Rough figures, taken from calculations and perturbed at random

## CuAu-I ordered InGaAs2, 1NN complex of a vacant Ga site with substitutional S on the As site, an ordered alloy
approximate HSE06 results
remark: S_As–v_Ga(0) may not be converged
0/-1 thermodynamic level (from VBM): 0.35 eV

## 2H-MoS2 (space group P63/mmc), substitutional C on the S site as a nearest neighbour of the C-on-S substitution
approximate HSE06 results
ε(0/-1) referenced to the valence band edge: 0.33 eV